Output of a DFT surrogate for materials that may not exist.

GeBi<sub>2</sub>Te<sub>4</sub> [R-3m, #166], Ge vacancy migration, ion charge: 2, path: the easiest by ML-r2SCAN+rVV10 on a learned potential's paths → diffusion barrier 1.62 eV
Ca<sub>3</sub>MgMn<sub>8</sub>O<sub>12</sub> [C2/m, #12] by ML-r2SCAN+U → effective mass of electrons 0.39 m0
Ge<sub>0.375</sub>Si<sub>0.625</sub>/Ge<sub>0.4375</sub>Si<sub>0.5625</sub> heterostructure, (001) orientation, at the in-plane lattice constant of Si<sub>0.75</sub>Ge<sub>0.25</sub> by ML-HSE06 + spin-orbit coupling (remark: this method failed a lab check) → conduction band offset of Si<sub>0.5625</sub>Ge<sub>0.4375</sub> with respect to Si<sub>0.625</sub>Ge<sub>0.375</sub> 0.03 eV
SrMg<sub>2</sub>As<sub>2</sub>(0001)/hexagonal GaN(11-20) heterojunction by ML-r2SCAN+rVV10 with HSE06 band edges → valence band offset of SrMg<sub>2</sub>As<sub>2</sub> with respect to GaN 1.03 eV
MoTl–a-Al<sub>2</sub>O<sub>3</sub> interface, interfacial oxygen 2 nm⁻² by ML-DFT (r2SCAN) (remark: a learned potential made the glass; this method failed a lab check) → effective work function 4.36 eV
N2 Na3 Tl1 [P2_1/c] by ML-DFT (r2SCAN) → ε<sub>s</sub> 13.3
amorphous Ge<sub>22</sub>Si<sub>5</sub>S<sub>46</sub>Se<sub>27</sub> by an ML model of a learned potential → mass density ρ<sub>m</sub> 2.76 g/cm^3
Cu2CdGeTe2Se2 [Fmm2], interstitial H by ML-hybrid DFT (HSE06) (remark: further charges may be stable) → (+/0) defect level above the top of the valence band 0.60 eV
Th<sub>5</sub>Cu<sub>6</sub> (001) [Cmmm, #65] by ML-RPBE → energy of hydrogen adsorption with the revised Perdew–Burke–Ernzerhof (RPBE) functional -0.66 eV
In<sub>0.875</sub>Al<sub>0.125</sub>As<sub>0.3125</sub>P<sub>0.6875</sub>/In<sub>0.3125</sub>Al<sub>0.6875</sub>As heterostructure, (001) orientation, at the in-plane lattice constant of InP by ML-HSE06 + spin-orbit coupling (remark: this method failed a lab check) → conduction band offset of Al<sub>0.6875</sub>In<sub>0.3125</sub>As with respect to In<sub>0.875</sub>Al<sub>0.125</sub>As<sub>0.3125</sub>P<sub>0.6875</sub> 0.48 eV
ZnNi<sub>2</sub>SbO<sub>6</sub> [P1, #1] by ML-r2SCAN+U and HSE06 → high-frequency dielectric constant 5.33
LiY<sub>4</sub>Hf<sub>3</sub> (100) [I4/mmm, #139] by ML-DFT (r2SCAN) → γ<sub>surf</sub> 1.13 J/m^2